Neural-network predictions for known or invented materials (not simulated directly)

With ML-DFT-r2SCAN, we obtain for Cr1 K1 O8 W2 in P2/c (at 300 kelvin) an isotopically pure lattice thermal conductivity of 3.19 W/(m K).
With ML-r2SCAN+rVV10, we obtain for Bi2 O2 S1 in R-3m (at 300 kelvin) an isotopically pure lattice thermal conductivity of 2.65 W/(m K).
Calculations on Ba2Sr3Al10S20 in Cccm (at 300 K) with ML-DFT-r2SCAN yield an isotopically pure lattice thermal conductivity of 1.35 W/(m K).
With ML-DFT-r2SCAN, we obtain for Bi2Sb2SiO8 in Pcca (at 300 K) an isotopically pure lattice thermal conductivity of 1.26 W/(m K).
With ML-DFT-r2SCAN, we obtain for Al4Si3O12 in I-42d (temperature: 300) a mean lattice thermal conductivity with one isotope of each element at 300 K by the Boltzmann equation in r2SCAN of 20.6 W/(m K).
Calculations on Al5Sb3Po3 in Pmm2 (at 300 K) with ML-r2SCAN+rVV10 yield an isotopically pure lattice thermal conductivity of 7.7 W/(m K).
Calculations on Na1 P3 Sn3 in Pmc21 (temperature: 300) with ML-r2SCAN+rVV10 yield a mean lattice thermal conductivity with one isotope of each element at 300 K by the Boltzmann equation in r2SCAN of 2.69 W/(m K).
Calculations on Ba3SrAs2O9 in P-1 (at 300 K) with ML-DFT-r2SCAN yield an isotopically pure lattice thermal conductivity of 0.74 W/(m K).
Calculations on Cu1 Ir1 Sn2 V2 in I-42d (temperature: 300) with ML-DFT-r2SCAN yield a mean lattice thermal conductivity with one isotope of each element at 300 K by the Boltzmann equation in r2SCAN of 7.5 W/(m K).
Calculations on ThNiGe in F-43m (at 300 K) with ML-DFT-r2SCAN yield an isotopically pure lattice thermal conductivity of 2.83 W/(m K).
With ML-r2SCAN+rVV10, we obtain for Ba4SrCaBe4Te10 in I4/mmm (at 300 K) an isotopically pure lattice thermal conductivity of 1.00 W/(m K).
Calculations on Mg1 Nb3 O8 in P21/c with ML-DFT-r2SCAN yield a mean lattice thermal conductivity with one isotope of each element at 300 K by the Boltzmann equation in r2SCAN of 4.8 W/(m K).
With ML-DFT-r2SCAN, we obtain for Al1 Na3 O3 in C2/m a mean lattice thermal conductivity with one isotope of each element at 300 K by the Boltzmann equation in r2SCAN of 3.19 W/(m K).
With ML-DFT-r2SCAN, we obtain for Al2 P4 Sr3 in Pnnm (at 300 kelvin) an isotopically pure lattice thermal conductivity of 3.9 W/(m K).
With ML-DFT-r2SCAN, we obtain for Cd1 O4 Sr1 Zn2 in Pmc21 (temperature: 300) a mean lattice thermal conductivity with one isotope of each element at 300 K by the Boltzmann equation in r2SCAN of 4.8 W/(m K).
Calculations on Ce1 Hg2 O18 Zr7 in P1 with ML-DFT-r2SCAN yield a mean lattice thermal conductivity with one isotope of each element at 300 K by the Boltzmann equation in r2SCAN of 2.32 W/(m K).
With ML-r2SCAN+U, we obtain for Ge1 Mg1 Mo1 O4 in Imma (at 300 kelvin) an isotopically pure lattice thermal conductivity of 17.2 W/(m K).
With ML-r2SCAN+U, we obtain for Cs1 F3 Mn1 in P63/mmc (at 300 kelvin) an isotopically pure lattice thermal conductivity of 1.69 W/(m K).
Calculations on Mg2 O4 Sn1 in P4122 (at 300 kelvin) with ML-DFT-r2SCAN yield an isotopically pure lattice thermal conductivity of 18.7 W/(m K).
With ML-DFT-r2SCAN, we obtain for As1 Na1 O6 Sr3 in R-3c (at 300 kelvin) an isotopically pure lattice thermal conductivity of 5.1 W/(m K).
With ML-r2SCAN+rVV10, we obtain for Be4HgSr2ZnSb16 in P1 a mean lattice thermal conductivity with one isotope of each element at 300 K by the Boltzmann equation in r2SCAN of 0.97 W/(m K).
With ML-r2SCAN+rVV10, we obtain for ordered Ge0.5Si0.5As in R3m (temperature: 300) a mean lattice thermal conductivity with one isotope of each element at 300 K by the Boltzmann equation in r2SCAN of 44 W/(m K).
With ML-r2SCAN+rVV10, we obtain for K1 Nd4 Rb2 Te8 Tl1 in C2/m (temperature: 300) a mean lattice thermal conductivity with one isotope of each element at 300 K by the Boltzmann equation in r2SCAN of 0.92 W/(m K).
Calculations on Na6 Ta2 Te12 Ti2 V1 in P-43m (temperature: 300) with ML-r2SCAN+rVV10 yield a mean lattice thermal conductivity with one isotope of each element at 300 K by the Boltzmann equation in r2SCAN of 0.52 W/(m K).
Calculations on O6 Sn1 Ta2 in C2/c (at 300 kelvin) with ML-DFT-r2SCAN yield an isotopically pure lattice thermal conductivity of 3.4 W/(m K).
Calculations on Ge2 S6 Si1 in Ibam (temperature: 300) with ML-r2SCAN+rVV10 yield a mean lattice thermal conductivity with one isotope of each element at 300 K by the Boltzmann equation in r2SCAN of 3.5 W/(m K).
Calculations on Dy2 Ge1 O6 Pd1 in P21/c (at 300 kelvin) with ML-r2SCAN+U yield an isotopically pure lattice thermal conductivity of 6.3 W/(m K).
With ML-DFT-r2SCAN, we obtain for O4 Sb1 Tm1 in I41/amd a mean lattice thermal conductivity with one isotope of each element at 300 K by the Boltzmann equation in r2SCAN of 6.1 W/(m K).
Calculations on Li3 P1 S4 in Pmn21 (at 300 kelvin) with ML-DFT-r2SCAN yield an isotopically pure lattice thermal conductivity of 4.8 W/(m K).
With ML-DFT-r2SCAN, we obtain for SmAlO3 perovskite a mean lattice thermal conductivity with one isotope of each element at 300 K by the Boltzmann equation in r2SCAN of 9.6 W/(m K).
With ML-DFT-r2SCAN, we obtain for H3 K1 Ru1 in P63/mmc (at 300 kelvin) an isotopically pure lattice thermal conductivity of 8.6 W/(m K).
With ML-DFT-r2SCAN, we obtain for Ca2 H2 O2 in C2/m a mean lattice thermal conductivity with one isotope of each element at 300 K by the Boltzmann equation in r2SCAN of 9.3 W/(m K).